Surrogate-model predictions

4H-SiC (P63mc), S on Si's site next to interstitial N by ML-estimated HSE06 -> binding energy (positive if they attract) (between neutral defects) 2.15 eV